Ac2FeAlO6 (space group No. 125)
functional: ML-r2SCAN+U
hole mass: 1.55 m_e

C13H14Cl2P4OZn (space group No. 13)
functional: ML-r2SCAN+rVV10
hole mass: 6.2 m_e

K4GdNp3O12 (space group No. 81)
functional: ML-r2SCAN+U
hole mass: 12.0 m_e

Bi2O2Te (space group No. 58)
functional: ML-r²SCAN
hole mass: 0.48 m_e